Estimates, from a fitted model

# ML-estimated E_g [electron volts]
Ca5ZnCo2O8: 2.88
FeLiSe2: 0.64
FeTe1.8S0.2O5: 2.69
Al0.4Cd0.6Sb0.45Te0.55: 1.68
MgAgAsS3: 2.20
monoclinic Na2Fe2SeS3 (space group C2/c): 1.10
Cs2Ni2SBr10: 1.98
RbEuGeS4: 1.74
CuAuO4: 1.20
Cs2Hg3Si2Se8: 2.31
K1.54Cu2.63Ti5.37O16: 1.88
Eu3Ag2Sn0.5Ge1.5Se8: 1.87
Sr18Bi4Se9S15: 1.62
Cu1.1Pt0.83Pd0.14Bi0.97Ba0.01S2.95: 0.85
BeAl1.97Cr0.03O4: 7.10
Li0.9Na0.1F: 12.16